According to ML-r2SCAN+rVV10 with HSE06 band edges, the HfRu(100)/SrO(100) interface (remark: this method failed a lab check) has an electron barrier of 0.9 eV.
At the ML-r2SCAN+rVV10 with HSE06 band edges level, the YB6(110)/TiO2(100) [P42/mnm] interface (remark: this method failed a lab check) shows an electron barrier of 0.5 eV.
At the ML-r2SCAN+rVV10 with HSE06 band edges level, Pm-3m Sc3InN(100) on C2/c Lu2SiO5(11-1) (remark: this method failed a lab check) shows an electron barrier of 1.2 eV.
At the ML-r2SCAN+rVV10 with HSE06 band edges level, Fm-3m HfC(100) on P63/mmc InGaO3(0001), fit 2 (remark: this method failed a lab check) shows an electron barrier of -0.1 eV.
According to ML-r2SCAN+rVV10 with HSE06 band edges, the Al(100)/SmSF(001) interface (remark: this method failed a lab check; 4f levels left out) has an electron barrier of -0.3 eV.
At the ML-r2SCAN+rVV10 with HSE06 band edges level, the TaAs(103)/La2O2Se(01-11) interface (remark: this method failed a lab check) shows an electron barrier of 1.6 eV.
According to ML-r2SCAN+rVV10 with HSE06 band edges, the Pd2Si(0001)/LiF(100) interface (remark: this method failed a lab check) has an electron barrier of 5.6 eV.
According to ML-r2SCAN+rVV10 with HSE06 band edges, the TiW(100) [bcc (100)]/cubic C(111) interface (remark: this method failed a lab check) has an electron barrier of 4.2 eV.
At the ML-r2SCAN+rVV10 with HSE06 band edges level, the TaAs(001)/Ba2CaWO6(110) interface (remark: this method failed a lab check) shows an electron barrier of 0.5 eV.
According to ML-r2SCAN+rVV10 with HSE06 band edges, the Ru2Si(010)/ZnSiN2(010) interface (remark: this method failed a lab check) has an electron barrier of 2.3 eV.
At the ML-r2SCAN+rVV10 with HSE06 band edges level, the NiGe(101)/ZnSiO3(100) interface (remark: this method failed a lab check) shows an electron barrier of 2.2 eV.
At the ML-r2SCAN+rVV10 with HSE06 band edges level, the Ta(110)/Cu3NbS4(100) interface (remark: this method failed a lab check) shows an electron barrier of 1.0 eV.
At the ML-r2SCAN+rVV10 with HSE06 band edges level, the TaAs(001)/monoclinic Al2O3(100) interface (remark: this method failed a lab check) shows an electron barrier of 1.5 eV.
According to ML-r2SCAN+rVV10 with HSE06 band edges, the Cu2GeTe3(010)/La2O2S(0001) interface (remark: this method failed a lab check) has an electron barrier of 2.3 eV.
At the ML-r2SCAN+rVV10 with HSE06 band edges level, the HfRu(110)/Ba2ZnBi2(010) interface (remark: this method failed a lab check) shows an electron barrier of 0.0 eV.
According to ML-r2SCAN+rVV10 with HSE06 band edges, the NiTe2(0001)/OsSb2(010) interface (remark: this method failed a lab check) has an electron barrier of 0.0 eV.
According to ML-r2SCAN+rVV10 with HSE06 band edges, the VH2(111)/Sb2Se3(100) interface (remark: this method failed a lab check) has an electron barrier of 0.3 eV.
According to ML-r2SCAN+rVV10 with HSE06 band edges, the TiAlN2(001) [rock salt (100)]/PrOI(001) interface (remark: this method failed a lab check; 4f levels left out) has an electron barrier of 0.3 eV.
At the ML-r2SCAN+rVV10 with HSE06 band edges level, the YSi(010)/YPO4(110) interface (remark: this method failed a lab check) shows an electron barrier of 1.9 eV.
According to ML-r2SCAN+rVV10 with HSE06 band edges, the PdCoO2(0001)/ZnSnF6(01-12) interface (remark: this method failed a lab check) has an electron barrier of 0.9 eV.
At the ML-r2SCAN+rVV10 with HSE06 band edges level, the Pd2B(101)/Ca2Ge(011) interface, fit 2 (remark: this method failed a lab check) shows an electron barrier of 0.7 eV.
According to ML-r2SCAN+rVV10 with HSE06 band edges, Fm-3m TiN(100) on P-3m1 SrMg2Sb2(0001) (remark: this method failed a lab check) has an electron barrier of 0.5 eV.
According to ML-r2SCAN+rVV10 with HSE06 band edges, the WSi2(110)/Ag3PS4(100) interface (remark: this method failed a lab check) has an electron barrier of 1.0 eV.
At the ML-r2SCAN+rVV10 with HSE06 band edges level, the LiGa(111)/ScF3(110) interface (remark: this method failed a lab check) shows an electron barrier of 1.4 eV.
According to ML-r2SCAN+rVV10 with HSE06 band edges, the Pd(100)/YOF(0001) interface (remark: this method failed a lab check) has an electron barrier of 3.6 eV.
At the ML-r2SCAN+rVV10 with HSE06 band edges level, the Ru(10-11)/La4Ti3O12(10-14) interface (remark: this method failed a lab check) shows an electron barrier of 1.2 eV.
At the ML-r2SCAN+rVV10 with HSE06 band edges level, the Cu2GeTe3(010)/cubic CuI(110) interface (remark: this method failed a lab check) shows an electron barrier of 1.9 eV.
At the ML-r2SCAN+rVV10 with HSE06 band edges level, the Ta2N(0001)/LiTaO3(11-20) interface (remark: this method failed a lab check) shows an electron barrier of 1.0 eV.
At the ML-r2SCAN+rVV10 with HSE06 band edges level, Fm-3m Pt(110) on Ibam SiSe2(010) (remark: this method failed a lab check) shows an electron barrier of 1.0 eV.
According to ML-r2SCAN+rVV10 with HSE06 band edges, Fm-3m Al(100) on R3m RbIO3(11-20) (remark: this method failed a lab check) has an electron barrier of 1.0 eV.
At the ML-r2SCAN+rVV10 with HSE06 band edges level, the Ni3P(110)/AlF3(10-14) interface (remark: this method failed a lab check) shows an electron barrier of 3.6 eV.
According to ML-r2SCAN+rVV10 with HSE06 band edges, I41md NbAs(101) on P-4m2 InGaSb2(100) [zincblende (110)] (remark: this method failed a lab check) has an electron barrier of -0.1 eV.